Surrogate-model predictions

Task: estimate the ML-predicted HSE06 result for one As atom in an interstitial position and Zn substituting for Ga on neighbouring sites in zinc-blende GaAs (space group F-43m).
Answer: energy released by the reaction Zn_Ga(-1) + As_i(0) → Zn_Ga–As_i(-1) 0.25 eV

Task: estimate the ML-predicted HSE06 result for Sn substituting for Si and a single Sc atom replacing Si side by side in alpha-quartz SiO2.
Answer: charge-conserving binding energy for Sc_Si(-1) + Sn_Si(0) → Sc_Si–Sn_Si(-1) -0.12 eV

Task: estimate the ML-HSE06 result for a nearest-neighbor pair of a vacancy on the nitrogen site and a nitrogen vacancy in wurtzite AlN (space group P63mc).
Answer: binding energy (positive if they attract) (Fermi level at the conduction band's bottom) 0.53 eV

Q: What does surrogate HSE06 give for the Sn_Ge-K_i complex in zinc-blende SiGe (space group F-43m) (an ordered alloy)?
A: The defect-pair binding energy for Sn_Ge(0) + K_i(+1) → Sn_Ge–K_i(+1) is 0.11 eV.

Task: estimate the estimated HSE06 result for a complex of a single C vacancy and a single Na atom replacing Si at nearest-neighbour separation in 4H-SiC (space group P63mc).
Answer: stabilization energy of the pair in Na_Si(-3) + v_C(0) → Na_Si–v_C(-3) 2.91 eV

Task: estimate the surrogate HSE06 result for a complex of phosphorus in place of one oxygen atom and a Ti_Al substitution in sapphire (Al2O3).
Answer: binding energy for E_F pinned at the valence band's top -1.65 eV

Task: estimate the ML-HSE06 result for a nearest-neighbor pair of Sn replacing an In atom and a F atom occupying a P site in zinc-blende InP.
Answer: Fermi-level-dependent binding energy at mid-gap 0.1 eV

Q: What does ML-estimated HSE06 give for a complex of substitutional C on the La site and C on the La sublattice at nearest-neighbour separation in hexagonal La2O3 (space group P-3m1)?
A: The binding energy (positive if they attract) (C_La(-3) + C_La(-3) → C_La–C_La(-6)) is 1.44 eV.

Q: What does estimated HSE06 give for the C_i-Si_i complex in diamond cubic Si (space group Fd-3m)?
A: The association energy for C_i(0) + Si_i(+1) → C_i–Si_i(+1) is 3.22 eV.

Q: What does surrogate HSE06 give for a complex of In at a site normally held by Ge and Te at a site normally held by Ge at nearest-neighbour separation in germanium?
A: The pair binding energy for a Fermi level at the conduction band's bottom is 0.89 eV.

Q: What does surrogate HSE06 give for an extra K atom between lattice sites adjacent to Cu on the Ga sublattice in wurtzite GaN?
A: The E_B (neutral) is 3.38 eV.

Task: estimate the ML-HSE06 result for Ge substituting for Zn beside an Al atom occupying a Zn site in cubic ZnTe.
Answer: binding energy for E_F pinned at the valence band's top -0.51 eV

Task: estimate the estimated HSE06 result for a Mn_i interstitial beside an Al_Sn substitution in rutile SnO2.
Answer: neutral binding energy 2.99 eV

Task: estimate the ML-predicted HSE06 result for the nearest-neighbour pair of the N-on-O substitution and the Na-on-Ge substitution in α-quartz GeO2 (space group P3121).
Answer: defect-pair binding energy for N_O(0) + Na_Ge(+1) → N_O–Na_Ge(+1) 3.65 eV

Task: estimate the ML-HSE06 result for one In atom in place of a host O atom adjacent to substitutional W on the In site in bixbyite In2O3 (space group Ia-3).
Answer: binding energy at E_F = the conduction band's bottom 2.76 eV

Q: What does estimated HSE06 give for Nb at a site normally held by Zr with Nb at a site normally held by Zr as its nearest neighbour in monoclinic ZrO2 (space group P21/c)?
A: The binding energy of the neutral pair is 0.12 eV.

Task: estimate the estimated HSE06 result for Al in place of one Hf atom paired with an extra, interstitial O atom in monoclinic HfO2 (space group P21/c).
Answer: binding energy (positive if they attract) (Al_Hf(-1) + O_i(-2) → Al_Hf–O_i(-3)) 0.03 eV

Q: What does estimated HSE06 give for interstitial Fe beside a Nb atom occupying a Ga site in beta-Ga2O3?
A: The charge-conserving binding energy for Nb_Ga(+2) + Fe_i(+1) → Nb_Ga–Fe_i(+3) is -0.88 eV.

Task: estimate the ML-estimated HSE06 result for the nearest-neighbour configuration of Cr at an interstitial site and interstitial Na in crystalline InGaZnO4, with Ga and Zn ordered in rows.
Answer: stabilization energy of the pair in Cr_i(+2) + Na_i(+1) → Cr_i–Na_i(+3) -0.48 eV

Task: estimate the surrogate HSE06 result for a single O atom replacing Hf paired with Si on the Hf sublattice at nearest-neighbour distance in hafnon (HfSiO4).
Answer: binding energy associated with O_Hf(0) + Si_Hf(0) → O_Hf–Si_Hf(0) 0.95 eV

Q: What does ML-HSE06 give for interstitial Cu next to interstitial N in cubic Y2O3 (space group Ia-3)?
A: The energy gain upon Cu_i(+1) + N_i(-3) → Cu_i–N_i(-2) is 1.55 eV.

Task: estimate the ML-HSE06 result for Cd on Zn's site next to interstitial Na in zinc-blende ZnSe.
Answer: reaction energy gain for Cd_Zn(0) + Na_i(+1) → Cd_Zn–Na_i(+1) 0.12 eV

Q: What does ML-estimated HSE06 give for Na substituting for B and Se substituting for N on neighbouring sites in cubic BN?
A: The fixed-charge binding energy (q = -1) is 2.06 eV.

Q: What does estimated HSE06 give for As on Zr's site next to Sr on Si's site in ZrSiO4 (space group I41/amd)?
A: The binding energy (Fermi level at mid-gap) is 1.78 eV.